Surrogate-model predictions

aluminum antimonide (111)B [F-43m] covered by tantalum dioxide (100) [P42/mnm]; estimated r²SCAN+rVV10 (remark: this method failed a lab check: work of separation); W_sep: 0.73 J/m2
cobalt monosilicide (100) [P213] covered by Mo3B2(110) [P4/mbm]; estimated r²SCAN+rVV10; W_sep: 4.68 J/m2
I41/a SrZnF4(101) on P-3m1 Ag2BaS2(10-11); estimated r²SCAN+rVV10; W_sep: 0.8 J/m2
strontium orthovanadate (01-12) [R-3m] covered by niobium monoboride (111) [Cmcm]; estimated r²SCAN+rVV10 (remark: this method failed a lab check: work of separation); W_sep: 1.36 J/m2
Ir(111) on SnO2(101) (rutile structure); estimated r²SCAN+rVV10 (remark: this method failed a lab check: a work of adhesion's change between two substrates); W_sep: 2.04 J/m2
calcium bromide (110) [Pnnm] covered by copper(I) chloride (110) [F-43m]; estimated r²SCAN+rVV10; W_sep: 0.23 J/m2
Zr3GeO8(001) [I-42m] covered by Bi4Se3(0001) [R-3m]; estimated r²SCAN+rVV10 (remark: this method failed a lab check: work of separation); W_sep: 0.39 J/m2
niobium phosphide (001) [I41md] covered by arsenic(0001) [R-3m]; estimated r²SCAN+rVV10; W_sep: 2.91 J/m2
scandium niobate (110) [P2/c] covered by titanium disilicide (010) [Cmcm]; estimated r²SCAN+rVV10 (remark: this method failed a lab check: work of separation); W_sep: 1.57 J/m2
nickel subsulfide (21-31) [R32] covered by yttrium disilicide (103) [I41/amd]; estimated r²SCAN+rVV10; W_sep: 1.4 J/m2
carbon(110) [Fd-3m] covered by MgSe2(110) [Pa-3]; estimated r²SCAN+rVV10; W_sep: 1.88 J/m2
ditungsten carbide (101) [Pbcn] covered by yttrium tetraboride (100) [P4/mbm]; estimated r²SCAN+rVV10; W_sep: 3.87 J/m2
yttrium diboride (11-20) [P6/mmm] covered by iron platinum (001) [P4/mmm]; estimated r²SCAN+rVV10; W_sep: 3.58 J/m2
P63/mmc NiSb(0001) on Pnma IrGe(001); estimated r²SCAN+rVV10; W_sep: 2.95 J/m2
YCu5(10-10) [P6/mmm] covered by LaMg(100) [Pm-3m]; estimated r²SCAN+rVV10; W_sep: 2.33 J/m2
ZrPtGe(001) [Pnma] covered by TiTc(110) [Pm-3m]; estimated r²SCAN+rVV10; W_sep: 4.15 J/m2